## HfMoO4 (space group I41/amd, no. 141)
ML-r²SCAN+U results
electron eff. mass (ab plane): 1.3 m0

## MnAg4As6S13 (space group I-42m, no. 121)
ML-r²SCAN+rVV10 results
electron eff. mass (ab plane): 1.1 m0

## K3Hg2F7 (space group I4/mmm)
ML-DFT-r2SCAN results
electron eff. mass (ab plane): 0.5 m0

## InGa2F9 (space group P321, no. 150)
ML-DFT-r2SCAN results
electron eff. mass (ab plane): 0.6 m0

## Li2CrPuO6 (space group R3, no. 146)
ML-r²SCAN+U results
electron eff. mass (ab plane): 3 m0

## NiHfS3 (space group R-3, no. 148)
ML-DFT-r2SCAN results
electron eff. mass (ab plane): 1.8 m0

## La6RhO12 (space group R-3, no. 148)
ML-DFT-r2SCAN results
electron eff. mass (ab plane): 16 m0

## CaMgOS (space group P63mc)
ML-DFT-r2SCAN results
electron eff. mass (ab plane): 0.5 m0

## Be3Zn6Cd2HgO12 (space group I-42m, no. 121)
ML-r²SCAN+U results
electron eff. mass (ab plane): 0.25 m0

## NaTlGaF6 (space group P312)
ML-DFT-r2SCAN results
electron eff. mass (ab plane): 1.3 m0

## Rb2Zr(ClO4)2 (space group P-3, no. 147)
ML-DFT-r2SCAN results
electron eff. mass (ab plane): 3 m0

## ScVSi2O8 (space group I-4m2, no. 119)
ML-DFT-r2SCAN results
electron eff. mass (ab plane): 4 m0